Estimated by a model fitted to DFT

With surrogate r2SCAN+rVV10, we obtain for orthorhombic Ta₅B₆(010)/cubic lead telluride (100) (remark: this method failed a lab check: work of separation) an ideal work of separation of 1.42 J/m2.

With surrogate r2SCAN+rVV10, we obtain for calcium(001)/Ca-terminated calcium stannate (010) (orthorhombic perovskite type) (remark: this method failed a lab check: a work of adhesion's change between two substrates) an ideal work of separation of 1.06 J/m2.

Calculations on antifluorite diiridium phosphide (110)/hexagonal thallium indium disulfide (101̄2) with surrogate r2SCAN+rVV10 (remark: this method failed a lab check: work of separation) yield an ideal work of separation of 1.6 J/m2.

Calculations on hexagonal nickel arsenide (101̄0)/cubic cobalt monosilicide (110) with surrogate r2SCAN+rVV10 yield an ideal work of separation of 2.17 J/m2.

With surrogate r2SCAN+rVV10, we obtain for tetragonal copper dialuminide (101)/face-centered cubic palladium(111) an ideal work of separation of 4.3 J/m2.

Calculations on face-centered cubic gold(100)/cubic MgRh₂O₄(110) with surrogate r2SCAN+rVV10 (remark: this method failed a lab check: work of separation) yield an ideal work of separation of 2.03 J/m2.

With surrogate r2SCAN+rVV10, we obtain for P42/mnm MoO2(100) on Cmcm Ta3N5(001) (remark: this method failed a lab check: work of separation) an ideal work of separation of 1.26 J/m2.

With surrogate r2SCAN+rVV10, we obtain for hexagonal tungsten carbide (112̄0)/orthorhombic RbO(011) (remark: this method failed a lab check: work of separation) an ideal work of separation of 0.51 J/m2.

Calculations on tetragonal Y₂BiO₂(101)/cubic TmMg(100) with surrogate r2SCAN+rVV10 yield an ideal work of separation of 2.22 J/m2.

With surrogate r2SCAN+rVV10, we obtain for cubic lithium sulfide (110)/stannite-type silver zinc tin sulfide (001) an ideal work of separation of 0.6 J/m2.

With surrogate r2SCAN+rVV10, we obtain for body-centered cubic vanadium(110)/orthorhombic hafnium monosilicide (110) an ideal work of separation of 3.69 J/m2.

Calculations on hexagonal Ta₂AlC(0001)/orthorhombic palladium diselenide (001) with surrogate r2SCAN+rVV10 (remark: this method failed a lab check: work of separation) yield an ideal work of separation of 3.11 J/m2.